A fitted model's guesses (not first-principles results)

We ran ML-r2SCAN+rVV10 with HSE06 band edges on monolayer SnO in contact with Nb(110) (remark: this method failed a lab check) and found that its electron barrier is 1.61 eV. We ran ML-r2SCAN+rVV10 with HSE06 band edges on monolayer MoTe2 on Pb(111) (remark: this method failed a lab check) and found that its electron barrier is 0.44 eV. When monolayer h-BN in contact with Ag(100) is calculated with ML-r2SCAN+rVV10 with HSE06 band edges (remark: this method failed a lab check), the electron barrier is 2.47 eV. We ran ML-r2SCAN+rVV10 with HSE06 band edges on monolayer antimonene in contact with Ca2N (remark: this method failed a lab check) and found that its electron barrier is 0.63 eV. When monolayer BiOI in contact with PdBi2 is calculated with ML-r2SCAN+rVV10 with HSE06 band edges (remark: this method failed a lab check), the electron barrier is -0.48 eV. When monolayer MoTe2 in contact with Ti(0001) is calculated with ML-r2SCAN+rVV10 with HSE06 band edges (remark: this method failed a lab check), the electron barrier is 0.62 eV. When monolayer BiOCl on ZrSiSe is calculated with ML-r2SCAN+rVV10 with HSE06 band edges (remark: this method failed a lab check), the electron barrier is 0.22 eV. When monolayer MoS2 in contact with Mo(100) is calculated with ML-r2SCAN+rVV10 with HSE06 band edges (remark: this method failed a lab check), the electron barrier is 0.79 eV.